Estimates, from a fitted model

compound | ML-estimated fundamental band gap [eV]
FeGa2.13Al0.87: 0.32
RbInTe2: 1.88
Mn0.03Cd0.97Cl2: 5.62
LiTb9Cd4Se18: 1.90
LaS2H6NO9: 6.34
BiCuS1.97Te0.03: 0.96
Ba0.18Sr0.82TiO3: 3.32
La2CdSe4: 1.92